Estimated by a model fitted to DFT

- wurtzite GaN, F atom occupying a N site paired with a C_i interstitial: ML-HSE06 neutral binding energy 2.46 eV
- 3C-SiC (F-43m), substitutional Al on the Si sublattice paired with a N_i interstitial: surrogate HSE06 (remark: shallow levels aren't counted) transition level above valence band (+2/+1) 0.16 eV
- baddeleyite-type HfO2, F_O substitution paired with Mo substituting for Hf: ML-HSE06 (remark: shallow levels aren't counted) (+2/+1) level measured from the valence band maximum 2.96 eV
- alpha-Al2O3, nearest-neighbor pair of Ti replacing an Al atom and Sr on the Al site: estimated HSE06 binding energy (positive if they attract) (between neutral defects) 3.74 eV
- wurtzite AlN (P63mc), first-neighbour pair formed by P substituting for Al and B on the Al sublattice: ML-HSE06 binding energy of the pair in charge state +2 0.3 eV